Surrogate-model predictions

1. ScSb(100) (Fm-3m) on top of BN(100) (F-43m): surrogate r2SCAN+rVV10 (remark: this method failed a lab check: work of separation) W_sep 1.2 J/m²
2. Hf(0001) (P6_3/mmc) on top of MoO2(101) (P4_2/mnm): surrogate r2SCAN+rVV10 W_sep 4.61 J/m²
3. Ta3Al2C(110) (P4_132) on top of Mo3Te4(01-12) (R-3): surrogate r2SCAN+rVV10 W_sep 1.98 J/m²
4. MoO2(101) (P4_2/mnm) on top of CaMg2Bi2(10-11) (P-3m1): surrogate r2SCAN+rVV10 (remark: this method failed a lab check: work of separation) W_sep 1.24 J/m²
5. Fe(110) (Im-3m) on top of NbIr3(110) (Pm-3m): surrogate r2SCAN+rVV10 W_sep 5.32 J/m²
6. RbSmO2(10-14) (R-3m) on top of CsCl(100) (Pm-3m): surrogate r2SCAN+rVV10 W_sep 0.36 J/m²
7. KAs(001) (P2_12_12_1) on top of Ca4As2O(001) (I4/mmm): surrogate r2SCAN+rVV10 W_sep 0.55 J/m²
8. Pm-3m FeRh(100) on I-42d CdSiAs2(101): surrogate r2SCAN+rVV10 (remark: this method failed a lab check: work of separation) W_sep 2.01 J/m²
9. Ta(100) (Im-3m) on top of Al(111) (Fm-3m): surrogate r2SCAN+rVV10 W_sep 3.87 J/m²
10. Dy(0001) (P6_3/mmc) on top of RbYS2(10-11) (R-3m): surrogate r2SCAN+rVV10 (remark: this method failed a lab check: work of separation) W_sep 0.85 J/m²
11. R-3c CaCO3(10-11) on C2/m NiPS3(001): surrogate r2SCAN+rVV10 W_sep 0.34 J/m²
12. Fe3Al(100) (Fm-3m) on top of RbMnF3(100) (Pm-3m): surrogate r2SCAN+rVV10 (remark: this method failed a lab check: work of separation) W_sep 1.8 J/m²
13. CoPt(001) (P4/mmm) on top of ZrB12(100) (Fm-3m): surrogate r2SCAN+rVV10 W_sep 5.12 J/m²
14. Hf2Te(100) (C2/m) on top of Hf3Al3C5(0001) (P6_3/mmc): surrogate r2SCAN+rVV10 W_sep 1.99 J/m²
15. P6/mmm YCu5(10-10) on Pmmn Ag3Sn(001): surrogate r2SCAN+rVV10 W_sep 2.32 J/m²
16. TiSe(10-10) (P6_3/mmc) on top of Pd5B2(100) (C2/c): surrogate r2SCAN+rVV10 W_sep 1.91 J/m²
17. Os(10-11) (P6_3/mmc) on top of Cu2ZnSnS4(100) (I-4): surrogate r2SCAN+rVV10 (remark: this method failed a lab check: work of separation) W_sep 2.55 J/m²
18. Pt3Te4(0001) (R-3m) on top of MgBe2N2(0001) (P-3m1): surrogate r2SCAN+rVV10 (remark: this method failed a lab check: work of separation) W_sep 0.39 J/m²
19. Hf2N2S(0001) (P-3m1) on top of Ca3BN3(110) (P4/mmm): surrogate r2SCAN+rVV10 W_sep 1.47 J/m²
20. CoPt(100) (P4/mmm) on top of SrBi2Ta2O9(100) (Cmc2_1): surrogate r2SCAN+rVV10 (remark: this method failed a lab check: work of separation) W_sep 2.1 J/m²
21. ThRh3(100) (Pm-3m) on top of InAs(100) (F-43m): surrogate r2SCAN+rVV10 (remark: this method failed a lab check: work of separation) W_sep 3.9 J/m²
22. FeAl3Si2(110) (Pbcn) on top of Ni3P(101) (I-4): surrogate r2SCAN+rVV10 W_sep 3.53 J/m²
23. Fm-3m Pt(110) on Pnma La2TiO5(001): surrogate r2SCAN+rVV10 (remark: this method failed a lab check: work of separation) W_sep 2.03 J/m²
24. ZrTe(10-10) (P-6m2) on top of HfGeTe4(010) (Cmc2_1): surrogate r2SCAN+rVV10 (remark: this method failed a lab check: work of separation) W_sep 0.27 J/m²
25. P-62m Pd2Si(0001) on Fm-3m Ag(111): surrogate r2SCAN+rVV10 W_sep 2.24 J/m²
26. VB2(10-12) (P6/mmm) on top of Rb2P3(111) (Fmmm): surrogate r2SCAN+rVV10 (remark: this method failed a lab check: work of separation) W_sep 1.51 J/m²
27. VNi3(001) (I4/mmm) on top of KNbO3(100) (Amm2): surrogate r2SCAN+rVV10 (remark: this method failed a lab check: work of separation) W_sep 0.73 J/m²
28. Ni2Si(100) (Pnma) on top of MgAu(110) (Pm-3m): surrogate r2SCAN+rVV10 W_sep 2.62 J/m²
29. LaS(100) (Fm-3m) on top of Ag(110) (Fm-3m): surrogate r2SCAN+rVV10 W_sep 1.43 J/m²
30. B-ended ScB2(0001)–Tl(0001) interface: surrogate r2SCAN+rVV10 (remark: this method has passed no lab check, and failed one on pairs that react) W_sep 1.96 J/m²
31. IrO2(110) (P4_2/mnm) on top of VP(10-10) (P6_3/mmc): surrogate r2SCAN+rVV10 W_sep 3.15 J/m²
32. NbP(001) (I4_1md) on top of RbI(110) (Fm-3m): surrogate r2SCAN+rVV10 (remark: this method failed a lab check: work of separation) W_sep 0.66 J/m²